Machine-learning estimates, not calculations

| formula | space group | case | theory | remark | result |
|---|---|---|---|---|---|
| c-In2O3 | - | (Cl_{i} + As_{O}) complex | ML-hybrid DFT (HSE06) | shallow levels aren't counted | transition level below conduction band (+6/+4) 1.72 eV |
| CuAu-I ordered In0.5Ga0.5As | - | (Na_{i} + S_{As}) complex, ordered alloy structure | ML-hybrid DFT (HSE06) | shallow levels aren't counted | transition level below conduction band (+2/0) 0.09 eV |
| GaAs | - | (Li_{i} + Na_{Ga}) complex | ML-hybrid DFT (HSE06) | shallow levels aren't counted | transition level below conduction band (0/-1) 1.31 eV |
| 4H-SiC | - | (Na_{i} + C_{i}) complex | ML-estimated hybrid DFT (HSE06) | shallow levels aren't counted | transition level below conduction band (+1/0) 1.38 eV |
| zircon (ZrSiO4) | - | (Ti_{Si} + Al_{Zr}) complex | ML-hybrid DFT (HSE06) | shallow levels aren't counted | transition level below conduction band (0/-1) 5.6 eV |
| HfSiO4 | I41/amd | Zn on Hf's site next to Zn on Si's site | ML-hybrid DFT (HSE06) | shallow levels aren't counted | transition level below conduction band (+1/0) 6.83 eV |
| h-BN | P6_3/mmc | (O_{N} + In_{B}) complex | ML-estimated hybrid DFT (HSE06) | shallow levels aren't counted | transition level below conduction band (+1/0) 2.27 eV |
| β-Ga2O3 | - | (Y_{Ga} + Li_{Ga}) complex | ML-estimated hybrid DFT (HSE06) | shallow levels aren't counted | transition level below conduction band (+1/0) 3.18 eV |
| monoclinic ZrO2 | P2_1/c | (Ta_{Zr} + Nb_{Zr}) complex | ML-estimated hybrid DFT (HSE06) | shallow levels aren't counted | transition level below conduction band (+2/+1) 1.58 eV |
| AlN | - | (Ga_{N} + Be_{Al}) complex | estimated hybrid DFT (HSE06) | shallow levels aren't counted | transition level below conduction band (-2/-3) 0.3 eV |
| ordered Hf0.5Zr0.5O2 | Pc | (Fe_{i} + Ta_{Hf}) complex, ordered alloy structure | ML-hybrid DFT (HSE06) | shallow levels aren't counted | transition level below conduction band (+3/+2) 3.14 eV |
| C-type Y2O3 | - | (Ti_{Y} + Mg_{Y}) complex | ML-hybrid DFT (HSE06) | shallow levels aren't counted | transition level below conduction band (+1/0) 4.83 eV |